Estimates for ideal, clean interfaces

Calculations on a film of Ag(111) on ilmenite-type ZnTiO3(10−14) with ML-r2SCAN+rVV10 (remark: this method failed a lab check: a work of adhesion's change between two substrates) yield a work of separation of 0.79 J/m².